# Machine-learning estimates for materials that may not exist (not calculations)

| formula | symmetry | theory | wavelength (dip in reflectance) [nm] |
|---|---|---|---|
| hexagonal Ti4GaAlN2 | No. 187 | ML-r2SCAN | 682 |
| tetragonal In3MnRu2 | No. 123 | ML-r2SCAN | 454 |